None of the values below was calculated or measured; each is a machine-learned estimate of what the named method would yield. Some random noise has been added.

Note that the ML-r²SCAN interfacial dopant segregation energy for nitrogen on a host lattice site at the ErSb (rock salt)/SiGe (110) interface (remark: an idealized interface) is -3.1 eV.
Next is interstitial Cu next to interstitial Mo in anatase TiO2 (I41/amd), where ML-HSE puts the pairing energy (energy released on pairing) for neutral defects at -0.1 eV.
According to ML-r²SCAN, the interface segregation energy (referenced to the dopant inside the semiconductor, negative if the best interface site attracts it) for the carbon-on-Si substitution at the interface between TaCr2 (relaxed from COD 1527318) and Si (111) (remark: an idealized interface) equals -0.4 eV.
The ML-r²SCAN result for the work of separation of In (101) on SrO (001) with magnesium at an areal density of 13.5 nm^-2 trapped beneath the film (remark: not checked against measurements) is 1.0 J/m2.
The table lists the ML-r²SCAN relaxed separation energy per unit area for Nb (110) bonded to HfSiO4 (101) with 1.1e15 atoms/cm² of magnesium in between (remark: not checked against measurements) as about 1.2 J/m2.
Entry for indium substituting for Si where Fe3Si meets SiGe (110) (remark: an idealized interface): ML-r²SCAN energy of segregation (dopant at the optimal interface site minus dopant in the semiconductor) = -1.2 eV.
For the relaxed separation work (lower of the values for leaving the impurity on the film or on the substrate) of Rh (111) on LaAlO3 (10-10) with 1.1e15 magnesium atoms per square centimetre trapped beneath the film (remark: this method failed a lab check: a work of adhesion's change between two substrates), ML-r²SCAN+rVV10 yields about 1.42 J/m2.
For the tantalum interstitial sitting between the TaYO4 film and the Si (001) surface (remark: an idealized interface; a learned potential made the glass), we find the ML-r²SCAN segregation energy (best interface site versus semiconductor bulk, negative values favour pile-up) to be -0.1 eV.
The short answer is that the ML-HSE binding energy (neutral pair from neutral constituents, > 0 is attractive) for a pair made of a Cl substitutional on O and F at an interstitial site (Cl<sub>O</sub>–F<sub>i</sub>) in C-type scandium(III) oxide is about 4.0 eV.
For reference, the ML-r²SCAN work of separation for the interface between Rh (111) and α-cristobalite-structured SiO2 (111) containing oxygen at a coverage of 1/3 ML (remark: not checked against measurements) is 0.3 J/m2.
ML-r²SCAN | fluorine at an interstitial site at the buried interface of Al0.6Ti0.4O1.7-covered Si (001) (remark: an idealized interface; a learned potential made the glass) | segregation energy per dopant atom | about -2.6 eV
According to ML-r²SCAN, the bulk-to-interface transfer energy (dopant energy at the best interface site minus that in the semiconductor) for an extra silver atom between lattice sites at the boundary between Si (001) and a film of BaSi6 (remark: an idealized interface) equals -2.62 eV.
